Machine-learning estimates, not calculations

{"compound": "3C-SiC", "space_group": "#216", "system": "(H_i + Bi_Si) complex", "method": "ML-estimated hybrid DFT (HSE06)", "binding energy (positive if they attract) (Bi_Si(+1) + H_i(+1) → Bi_Si–H_i(+2)) [eV]": -0.39}
{"compound": "polar orthorhombic HfO2", "space_group": "#29", "system": "(O_i + W_Hf) complex", "method": "surrogate hybrid DFT (HSE06)", "binding energy (positive if they attract) (W_Hf(-4) + O_i(-2) → W_Hf–O_i(-6)) [eV]": -0.12}